ML-DFT-r2SCAN gives NiTa<sub>4</sub>As (110) (I422) a surface energy of 2.55 J m⁻².
ML-DFT-r2SCAN predicts that In<sub>2</sub>Ni<sub>3</sub>La (P-62m) has an estimated band gap of 0.00 eV.
ML-r²SCAN+rVV10 predicts that PdTa<sub>8</sub> (10-14) (R-3) has a surface energy of 3.05 J m⁻².
ML-r²SCAN with hybrid band edges gives a-La<sub>0.8</sub>Hf<sub>0.2</sub>O<sub>1.6</sub>/4H-SiC (remark: a learned potential made the glass; this method failed a lab check) an E<sub>c</sub>(insulator) - E<sub>c</sub>(semiconductor) of 0.29 eV.
ML-DFT-r2SCAN gives Co<sub>4</sub>Ge<sub>3</sub>Bi (Pm) a bulk elastic modulus of 123 GPa.
ML-DFT-r2SCAN predicts that amorphous Ni88B12 (remark: a learned potential made the glass) has a density of 8.70 g/cm3.
ML-RPBE gives the (110) surface of Ni2P (P4/mmm) an adsorption energy of atomic hydrogen at the GGA-RPBE level of -0.16 eV.
ML-r²SCAN+rVV10 predicts that melt-quenched amorphous P<sub>0.62</sub>Zn<sub>0.38</sub>O<sub>1.93</sub> (remark: a learned potential made the glass) has a formation energy of -2.23 eV per atom.